Rough figures, taken from calculations and perturbed at random.

In approximate HSE06 hybrid DFT, the migration barrier (in all three dimensions) associated with Al hopping between interstitial positions in zinc-blende InP (1+ charge state) is about 1.28 eV.
What does approximate r2SCAN meta-GGA give for the upper bound on the migration barrier (in all three dimensions) of Sb hopping between interstitial positions in ordered crystalline InGaZnO4 (5+ charge state) (remark: In r2SCAN a form with the displaced host atom further from the guest, or the host further rearranged, lies up to 0.8 eV below the lowest compact form; The lowest form's or the saddle's largest moves, in the smaller cell and then in HSE06, add up to over 0.8 Å, so HSE06's value is less sure)? about 3.0 eV.
In the approximate r2SCAN with hybrid band edges description of the Al0.6Sc0.4O0.91N0.39/tungsten diselenide monolayer interface (remark: a learned potential made the glass; this method failed its lab check), the hole barrier is about 1.15 eV.
Question: For the Ta host with Mg solute at T = 850 K, what is the segregation energy at the deepest site in approximate r2SCAN meta-GGA? Answer: -0.61 eV.
Checked the approximate LDA (Quantum ESPRESSO, on a learned potential's structure, mesh ang: 48) segregation energy per defect for Cu Σ11(113) with O_i at GB site 1 and got -0.7 eV.
This section concerns C on O's site next to Mg on Al's site in α-Al2O3 (R-3c), whose binding energy (positive if they attract) (between neutral defects) in approximate HSE06 hybrid DFT is 2.8 eV.
In the case of Si migration by the interstitial mechanism in GaN (P63mc, wurtzite, charge +4) (remark: In r2SCAN another form that isn't compact lies up to 0.1 eV below the one that the barrier counts from), the migration barrier (within the (0 0 1) plane) from approximate HSE06 hybrid DFT is 2.22 eV.
What does approximate r2SCAN meta-GGA give for the metastable transition level above valence band (+4/+3) of N on O's site next to a vacancy of O in anatase TiO2 (I41/amd) (remark: a level of N_O–v_O may be missing)? about 1.2 eV.
The approximate r2SCAN meta-GGA value of the migration barrier (in all three dimensions) for He hopping between interstitial positions in diamond-cubic Si (neutral charge state) is about 0.9 eV.
When Ag migration by the interstitial mechanism in SnO2 (P42/mnm, rutile, charge +2, unpaired electrons: 1) is treated with approximate r2SCAN meta-GGA, the upper bound on the migration barrier (in all three dimensions) is about 1.30 eV.
For an YRh contact to CdZnTe2(001) (remark: this method failed its lab check), the approximate r2SCAN with HSE06 band edges electron barrier is about -0.47 eV.
The value we adopt for the approximate r2SCAN meta-GGA segregation energy (from the interior of Si0.5Ge0.5) of Li as an interstitial at the interface of Si0.5Ge0.5 on Si(110) (0.6×10¹⁴ per cm²) (remark: the alloy is an ordered stand-in) is about -0.01 eV.
Approximate r2SCAN meta-GGA puts the segregation energy at the deepest site for Ba in Mo at 650 K at -3.12 eV.
The approximate r2SCAN meta-GGA result for the energy relative to the main interface site (in place of In, in the second atomic layer of In0.25Ga0.75N) of a substitutional Fe impurity (Ga or In site) at the In0.25Ga0.75N/GaN(0001) interface (incorporated dose: 2.85x10^14 at/cm2) (remark: a nearly equal site gives another shift) is about 0.07 eV.
Applied to the Ti host with Na solute at T = 800 K, approximate r2SCAN meta-GGA gives the free energy of segregation to grain boundaries as -0.13 eV.
